Machine-learning estimates for real and hypothetical materials (not simulated directly):

| crystal | space group | method | result |
|---|---|---|---|
| Mg2Ni3Zn | P63/mmc | ML-DFT (r2SCAN) | interband ε2 (1 eV) 39.3 |
| Zn2FeCu3Pd6 | P-6 | ML-DFT (r2SCAN) | interband ε2 (0.5 eV) 65 |